BaAs₂O₆    ML-estimated static dielectric constant    9.7
At room temperature the ML-estimated dielectric constant of HfCdO₃ is approximately 19.
Among its properties, Ti₀.₁Sn₀.₉PbO₃ has an ML-estimated static dielectric constant of 44.6.
CdLaO₃, ML-estimated relative permittivity: 23.9 (RT)